Rough figures, taken from calculations and perturbed at random.

In approximate hybrid DFT (HSE06), the binding energy (isolated defects minus complex) for neutral pair from neutral constituents associated with Ag_Zn–Zn_i in wurtzite ZnO (P6_3mc, #186) is 3.24 eV.
Checked the approximate hybrid DFT (HSE06) E_m (3D) for Ca migration by the interstitial mechanism in In2O3 (Ia-3, bixbyite, charge +2) and got 1.38 eV.
Note on Lu on Hf's site next to Lu on Hf's site in monoclinic HfO2 (P21/c) (remark: the host may rearrange around Lu_Hf–Lu_Hf(0)): binding energy (isolated defects minus complex) for neutral pair from neutral constituents with approximate hybrid DFT (HSE06) is 1.28 eV.
As for InGaP2 (112) (P-4m2) [zincblende (110)]/HgCdTe2 (100) (P-4m2) [zincblende (110)], the CBO (InGaP2 relative to HgCdTe2) with approximate r2SCAN+rVV10 with HSE06 band edges comes out at 1.47 eV.
For S_O–Sc_Hf in monoclinic HfO2 (remark: a level of S_O–Sc_Hf may be missing), the metastable (2+/+) defect level below the bottom of the conduction band expected from approximate hybrid DFT (HSE06) is about 4.76 eV.
Approximate DFT (r2SCAN) puts the ΔE_seg (deepest site) for Rh in the Ir matrix (T = 800 K) at -0.42 eV.
Going by approximate hybrid DFT (HSE06), the (2+/+) defect level below the bottom of the conduction band for Ag on Si's site next to interstitial H in diamond cubic Si (Fd-3m) (remark: at or just beyond a band edge in HSE06) should be about 0.83 eV.
The entry for substitutional P on Ge or Si sites at the Si0.5Ge0.5/Si(001) interface (1.69×10¹⁴ per cm²) (remark: the alloy is an ordered stand-in) records the approximate DFT (r2SCAN) E_rel (Si site, Si0.5Ge0.5 interior, main interface site = 0) as about 0.18 eV.
If you need the binding energy (isolated defects minus complex) for neutral pair from neutral constituents for Cl on C's site next to interstitial C in 4H-SiC (P63mc) (remark: Cl_C–C_i(0) has rearranged away from the named sites), approximate hybrid DFT (HSE06) gives about 4.09 eV.
The predicted VBO (Al0.8125Ga0.1875As relative to AlAs0.4375P0.5625) for Al0.8125Ga0.1875As/AlAs0.4375P0.5625 on GaAs(110), using approximate HSE06 + SOC, is 0.2 eV.
Q: What is the approximate DFT (r2SCAN) (-/2-) defect level above the top of the valence band for Li_Be–Li_Be in wurtzite BeO? A: about 1.09 eV.
